These calculated values have been blurred a little, so none is exact.

The ΔE (substituting for Ge in bulk Si₀.₂₅Ge₀.₇₅, relative to the main interface site) obtained with approximate r2SCAN for the Ge/Si₀.₂₅Ge₀.₇₅(001) heterojunction with an interfacial Ge or Si atom replaced by Te (1.59×10¹⁴ per cm²) (remark: the alloy is an ordered stand-in) is about 0.05 eV.
Note on indium occupying germanium or silicon sites at the interface of silicon grown on (001)-oriented Si₀.₇₅Ge₀.₂₅ (1.66×10¹⁴ per cm²) (remark: the alloy is an ordered stand-in): ΔE (substituting for Ge in bulk Si₀.₇₅Ge₀.₂₅, relative to the main interface site) with approximate r2SCAN is about 0.0 eV.
The entry for the Si₂N₂O(110) (Cmc2₁)/C(100) (Fd3̄m) heterojunction records the approximate r2SCAN+rVV10 with HSE06 band edges valence band step from the substrate to the film as about -1.54 eV.
The predicted impurity energy in bulk Si₀.₇₅Ge₀.₂₅ relative to bulk silicon for Mg in place of Ge or Si at the interface of Si0.75Ge0.25 on Si(001) (1.69×10¹⁴ per cm²) (remark: the alloy is an ordered stand-in), using approximate HSE06, is -0.35 eV.
The Gibbs energy of GB segregation obtained with approximate r2SCAN for iridium containing dissolved sulfur at 650 kelvin is about -1.7 eV.
Going by approximate r2SCAN, the transfer energy from bulk Si to bulk Ge for a substitutional Al impurity (Ge or Si site) at the Ge-on-Si(111) interface (1.95×10¹⁴ per cm²) should be about -0.56 eV.
For In2Se3-oct on HfNI (remark: unreliable, as it has next to no gap; this method failed a lab check: barrier for holes), the valence band step from the top layer to the bottom layer expected from approximate r2SCAN+rVV10 with HSE06 band edges is 0.93 eV.
